We used a machine-learned model to estimate what the named method would give for every value below; these are not calculations or measurements. Some random noise has been added.

With ML-r2SCAN, the interface segregation energy (lowest-energy interface site minus semiconductor bulk site) for the Sn-on-Si substitution located at the SiGe(110)/Mo3Si (A15) boundary (remark: an idealized interface) is -0.5 eV.
Checked the ML-HSE06 binding energy (energy released when two neutral defects form a neutral pair) for a complex of substitutional Sn and Ti substituting for Ge at nearest-neighbour separation in Ge (Fd-3m) and got 0.3 eV.
We consider the Mo vacancy with a single Sb atom replacing Mo as its nearest neighbour in monolayer MoS2, for which the ML-HSE06 pair binding energy (energy of the isolated neutral defects minus that of the neutral pair) is 1.6 eV.
In the case of the Sb(0001)/Nb-ended NbB2(0001) (aluminium diboride structure) boundary decorated with 4.6e14 F atoms per square centimetre (remark: not checked against measurements), the relaxed work of separation from ML-r2SCAN is about 0.8 J/m².
If ML-r2SCAN is used for an interface holding B at an areal density of 8.3 nm^-2 between Bi(0001) and molybdenum disilicide-type MoSi2(101) (remark: not checked against measurements), the resulting work of separation (relaxed, with the impurity staying on whichever surface gives the lower energy) is 0.4 J/m².
Entry for TiNi3 (relaxed from COD 1010452) on Si(111) with substitutional C at the interface (remark: an idealized interface): ML-r2SCAN segregation energy (energy change on moving the dopant from inside the semiconductor to its most stable interface site) = -0.7 eV.
